Values estimated by a neural network for possibly hypothetical materials (not calculations).

Within ML-r2SCAN meta-GGA, YF3 (Pm-3m) is found to have a distance to the next valence band of 0.000 eV.
tetragonal KLiZnO₂ (I4̄m2, tetragonal) was studied in ML-r2SCAN meta-GGA, where its distance to the next valence band equals 0.012 eV.
cubic Na₄Al₃Si₃S₁₂Cl (P4̄3n, cubic) was studied in ML-r2SCAN meta-GGA, where its distance to the next valence band equals 0.001 eV.
orthorhombic SrSnO₂ (Pmmn, orthorhombic) was studied in ML-r2SCAN+rVV10, where its distance to the next valence band equals 0.190 eV.
Within ML-r2SCAN+rVV10, tetragonal Sr₅OS₄ (I4, tetragonal) is found to have a distance to the next valence band of 0.002 eV.
CsYSe2 (R-3m) was studied in ML-r2SCAN+rVV10, where its distance to the next valence band equals 0.000 eV.
orthorhombic CsKRbNaBr₄ (Cmc2₁, orthorhombic) was studied in ML-r2SCAN+rVV10, where its distance to the next valence band equals 0.001 eV.
Within ML-r2SCAN+rVV10, orthorhombic Rb₂Y₂USe₆ (Pccn, orthorhombic) is found to have a distance to the next valence band of 0.003 eV.
Within ML-r2SCAN+rVV10, Ba3OTe2 (P4/nmm) is found to have a distance to the next valence band of 0.000 eV.
Within ML-r2SCAN meta-GGA, RaSr3ZrHgO7 (R3m) is found to have a distance to the next valence band of 0.006 eV.
monoclinic Sr₃Al₂O₅Cl₂ (P2₁, monoclinic) was studied in ML-r2SCAN meta-GGA, where its distance to the next valence band equals 0.001 eV.
Within ML-r2SCAN+rVV10, Cs2K6V2Te8Se (P3m1) is found to have a distance to the next valence band of 0.007 eV.
MgIn2F4 (C2/c) was studied in ML-r2SCAN meta-GGA, where its distance to the next valence band equals 0.793 eV.
Within ML-r2SCAN+rVV10, KYTeS (R3m) is found to have a distance to the next valence band of 0.000 eV.
orthorhombic CaBr₂·2H₂O (Pbcn, orthorhombic) was studied in ML-r2SCAN+rVV10, where its distance to the next valence band equals 0.001 eV.
monoclinic AgAlP₂S₆ (C2, monoclinic) was studied in ML-r2SCAN+rVV10, where its distance to the next valence band equals 0.310 eV.